None of the values below was calculated or measured; each is a machine-learned estimate of what the named method would yield. Some random noise has been added.

What does ML-estimated r2SCAN give for the relaxed adhesion energy (work per area to split the interface, minimized over which surface keeps the impurity) of Ru(0001) in contact with litharge-type PbO(001) across an interface containing 1.4e15 atoms/cm² of S (remark: not checked against measurements)? 0.2 J/m2.
The ML-estimated r2SCAN+rVV10 value of the work of separation for the W(110)/rock salt-type TaN(001) junction incorporating 4.2 atoms of S per square nanometre (remark: this method has passed no lab check, and failed one on pairs that react) is 2.1 J/m2.
Estimated relaxed work of separation (impurity left on the energetically preferred surface) for Bi(0001) on fluorite-type CoSi2(110) with an amount of F equivalent to 2.29 ML between them (remark: this method has passed no lab check, and failed one on pairs that react) (ML-estimated r2SCAN+rVV10): 0.62 J/m2.
What does ML-estimated r2SCAN give for the work of separation after relaxation of the Pt(111)/HfO2(101) (tetragonal zirconia structure) interface after the addition of O at 11.1 atoms per nm² (remark: not checked against measurements)? 0.2 J/m2.
For Sn(100) bonded to KCl(001) (rock salt structure) with 6.9e14 atoms/cm² of O in between (remark: this method failed a lab check: a work of adhesion's change between two substrates), the relaxed work of separation (impurity left on the energetically preferred surface) expected from ML-estimated r2SCAN+rVV10 is 0.3 J/m2.
Our ML-estimated r2SCAN+rVV10 estimate of the work of separation after relaxation for Ir(001) deposited over 1.3e15 atoms/cm² of S on LiYF4(112) (scheelite structure) (remark: this method failed a lab check: a work of adhesion's change between two substrates) is 0.4 J/m².
The value we adopt for the ML-estimated r2SCAN work of separation after relaxation of Zn(0001) bonded to β-gallia-type Ga2O3(100) with C at a coverage of 0.44 ML in between (remark: not checked against measurements) is 0.4 J/m².
Estimated relaxed work of separation (impurity left on the energetically preferred surface) for a film of Al3Sc(111) on TiSi2(111) (C54 structure) with F at a dose of 1.3e15 cm^-2 at the interface (remark: this method has passed no lab check, and failed one on pairs that react) (ML-estimated r2SCAN+rVV10): 0.5 J/m2.
Note on Au(111)/Re-ended ReB2(0001) (rhenium diboride structure) with F impurities at 1.2e15 cm⁻² between film and substrate (remark: this method has passed no lab check, and failed one on pairs that react): relaxed work of separation (impurity left on the energetically preferred surface) with ML-estimated r2SCAN+rVV10 is 0.3 J/m².
Question: For the Ni(111)/rutile-type IrO2(110) junction incorporating B at an areal density of 5.0 nm^-2 (remark: this method has passed no lab check, and failed one on pairs that react), what is the relaxed separation work (lower of the values for leaving the impurity on the film or on the substrate) in ML-estimated r2SCAN+rVV10? Answer: 2.7 J/m2.
